Estimates for ideal, clean interfaces

formula  functional  remark  work of separation (WoS) [J/m^2]
Fm-3m Fe3Al(100) on P-6m2 MoC(11-20)  ML-r2SCAN+rVV10  -  4.57
P-6m2 WC(10-10) on P-3m1 La2O2Se(01-11)  ML-r2SCAN+rVV10  this method failed a lab check: work of separation  1.09
orthorhombic Fe3Al2Si4(001)/AlB2-type YSi2(11-20) interface  ML-r2SCAN+rVV10  -  2.62
cubic GaN(110)/orthorhombic AgCuS(010) interface  ML-r2SCAN+rVV10  -  0.96
C40 TaGe2(10-10)/cubic Ca3SnO(110) interface  ML-r2SCAN+rVV10  this method failed a lab check: work of separation  2.1
tetragonal Mo2B(001)/tetragonal SmSF(001) interface  ML-r2SCAN+rVV10  this method failed a lab check: work of separation  2.57
CsCl-type LiTl(110)/orthorhombic Fe3C(010) interface  ML-r2SCAN+rVV10  -  2.06
Heusler Co2MnSn(100)/tetragonal CaHCl(001) interface  ML-r2SCAN+rVV10  this method failed a lab check: work of separation  0.6
Pnma ZrGe(110) on Fd-3m LaRh2(100)  ML-r2SCAN+rVV10  -  2.93
oP10-CrB4(101)/orthorhombic CoAsS(010) interface  ML-r2SCAN+rVV10  this method failed a lab check: work of separation  2.01
ferroelectric orthorhombic HfO2(100)/chalcopyrite CuBS2(101) interface  ML-r2SCAN+rVV10  -  0.94
cubic V3Ge(110)/cubic ZnS(110) interface  ML-r2SCAN+rVV10  this method failed a lab check: work of separation  2.61
rhombohedral Bi4Se3(0001)/bcc Mo(111) interface  ML-r2SCAN+rVV10  -  2.15
cubic NbC(100)/orthorhombic Si2N2O(110) interface  ML-r2SCAN+rVV10  this method failed a lab check: work of separation  1.33
tetragonal Ir3Si(001)/kesterite Cu2ZnSnS4(001) interface  ML-r2SCAN+rVV10  this method failed a lab check: work of separation  2.1
orthorhombic ScSi(111)/tetragonal BaNb4O6(001) interface  ML-r2SCAN+rVV10  -  1.61